At the ML-r²SCAN level, LiIn2BO8 (P3) (remark: without LO-TO splitting) shows a highest-frequency Γ mode without LO–TO splitting of 1197 cm-1. At the ML-HSE level, Sr3In6As2Rh8 (P-3m1) shows an estimated band gap E_g of 0.00 eV. At the ML-r²SCAN level, Mg5Al6O14 (C2/m) (at a temperature of 300 K) shows a monoisotopic lattice thermal conductivity of 19.0 W/m·K. According to ML-r2SCAN+rVV10, InYSe2Cl (P2_1/m) has an effective mass of a hole (m*_h) of 1.99 m_0.